# Machine-learning estimates for real and hypothetical materials (not calculations)

formula, symmetry, case, method, remark, result
InEu3O6, Pnma, (100) surface, ML-r²SCAN, -, ionization energy 4.8 eV
trigonal Au2 C1 N1 V4, No. 164, -, ML-r²SCAN, -, plasma frequency 3.6 eV
orthorhombic Fe1 Nb1 Zn1, No. 62, (210) surface, an ML model of the study of adsorption in HSE06 (starting from r²SCAN's structures), -, adsorption energy of OH by HSE06 -1.3 eV
tetragonal B14 Ba3, No. 123, -, ML-r²SCAN+rVV10, -, bulk modulus 103 GPa
P-4m2 AlGaAs2(100) [zincblende (110)] on P31c Si3N4(10-10), -, -, ML-r²SCAN+rVV10, this method failed a lab check, work of separation 1.9 J/m²
orthorhombic B3 Ca4 K1 O9, No. 40, "Cl substitutional on O, growth conditions giving the lowest defect formation energy", ML-r²SCAN with HSE06 band edges, further charges may be stable, formation energy with Fermi level in mid gap 2.1 eV
Ba(SeH)Br, P63mc, -, ML-r²SCAN+rVV10, -, formation energy -1.5 eV per atom
δ-Ni2Si(100)/monoclinic Al2Ge2O7(11-1), -, -, ML-r²SCAN+rVV10 with HSE06 band edges, this method failed a lab check, electron barrier 1.4 eV
"melt-quenched amorphous Te-Sc-O-N (cation ratio Te:Sc = 87:13, N/(N+O) = 0.1)", -, -, ML-r²SCAN, a learned potential made the glass, static dielectric constant 20
monoclinic B5 Na3 O8 Te1, No. 14, -, ML-r²SCAN, -, electron effective mass 0.7 electron masses
melt-quenched amorphous HfLaNbBaOx (Hf:La:Nb:Ba = 38:35:14:13), -, -, ML-r²SCAN+rVV10, a learned potential made the glass, formation energy -3.6 eV/atom
monoclinic Bi2 Ca2 Zn1, No. 14, -, ML-r²SCAN+rVV10, without LO-TO splitting, highest zone-center phonon 222 cm⁻¹
SrCu3Ge4O12, Im-3, at 300 K, ML-r²SCAN, -, isotopically pure lattice thermal conductivity 17 W/(m K)
β-Ga1.75In0.25O3/β-Ga0.75Al1.25O3 heterojunction on a (010) β-Al0.75In0.5Ga0.75O3 substrate, -, -, an ML model of a dielectric-dependent hybrid with spin–orbit coupling, this method failed a lab check, electron barrier from the first layer into the second 1.4 eV
Pd2Ge/AlP(001), -, -, ML-r²SCAN, -, interface energy 1.0 J/m²
amorphous Zr78La18Y4 oxide, -, -, ML-r²SCAN, a learned potential made the glass, static dielectric constant 24
LiInTe, Pnma, -, ML-r²SCAN+rVV10, -, estimated band gap 0.4 eV
"melt-quenched amorphous Sn–Sb–Se (39 at.% Sn, 25 at.% Sb and 36 at.% Se)", -, -, ML-r²SCAN+rVV10, a learned potential made the glass, formation energy -0.1 eV/atom
"melt-quenched amorphous Ga–Ge–Te (14 at.% Ga, 5 at.% Ge and 81 at.% Te)", -, -, ML-r²SCAN, a learned potential made the glass, static dielectric constant 29
melt-quenched amorphous InMgSe (atomic ratio In:Mg:Se = 20:10:70), -, -, ML-r²SCAN+rVV10, a learned potential made the glass, formation energy -0.4 eV/atom
orthorhombic B1 La2 Pd8, No. 38, -, ML-r²SCAN, -, plasma frequency 3.2 eV
hexagonal Ru, No. 194, Ge in dilute solid solution, ML-r²SCAN, -, heat of solution from its element 0.2 eV
Al(001) deposited on Ta3N5(011) (pseudobrookite structure), -, -, ML-r²SCAN+rVV10, this method failed a lab check, work of separation 1.4 J/m²
Sr3Cr7Ga4, Immm, (001) surface, ML-r²SCAN, -, work function 2.6 eV
1L SnS contacted by Pd(100), -, -, ML-r²SCAN+rVV10 with HSE06 band edges, this method failed a lab check, electron barrier 0.8 eV
Ba2Ca2BiVO, I4mm, -, ML-HSE06, -, estimated band gap 0.0 eV
cubic SrO(100)/hexagonal K3Sb(0001) interface, -, -, ML-r²SCAN+rVV10, this method failed a lab check, work of separation 0.3 J/m²
orthorhombic ordered Ta0.25Nb0.75Mo, No. 47, -, ML-r²SCAN, -, bulk modulus 231 GPa
RbRhO2(10-11) [R-3m] covered by cubic SrN2O6(100), -, -, ML-r²SCAN+rVV10 with HSE06 band edges, -, valence offset (film less substrate) -3.7 eV
triclinic Ba2 Co1 F6, No. 2, "Co/Ba site exchange, charge: 0", ML-r²SCAN+U, -, energy to exchange two nearby atoms 2.3 eV
rhombohedral Li2 Mo1 S4, No. 146, -, ML-r²SCAN+rVV10, -, bulk modulus 19 GPa
monolayer MoSSe (S side down) on Ir(110), -, -, ML-r²SCAN+rVV10 with HSE06 band edges, this method failed a lab check, electron barrier 0.7 eV